Ti0.8La0.2O1.16N0.5 on a Si substrate was studied in ML-r2SCAN with hybrid band edges (remark: a learned potential made the glass; this method failed a lab check), where its conduction band discontinuity (insulator relative to the semiconductor) equals 0.12 eV.
Within ML-r2SCAN+rVV10 with HSE06 band edges, Sb on S's site in NaCuS2 in Cmcm (remark: further charges may be stable) is found to have a trap level E_t − E_v (0/-) of 1.10 eV.
the VN(100)/h-BN monolayer junction was studied in ML-r2SCAN+rVV10 with HSE06 band edges (remark: this method failed a lab check), where its E_c − E_F at the interface equals 2.41 eV.
SrSnxTi1−xO3 (x = 0.75)/SrGeO3, strained to SrSn0.75Ti0.25O3 (001) was studied in an ML model of a dielectric-dependent hybrid+SOC (remark: this method failed a lab check), where its conduction band discontinuity ΔE_c (positive if higher in the second layer) equals -2.52 eV.
Ba2Mg2ZnBi2O10 in #166 was studied in ML-r2SCAN, where its shear elastic modulus equals 57 GPa.
A neutral Ga vacancy in Rh4Zn3Ga in I4/mmm (Ga-rich) was studied in ML-r2SCAN, where its defect formation energy equals 3.75 eV.
Within ML-r2SCAN, La5In3Si4Ir5 in #194 is found to have a shear elastic modulus of 50 GPa.
Within ML-r2SCAN, LiMgCl3 in #12 is found to have a predicted band gap of 6.49 eV.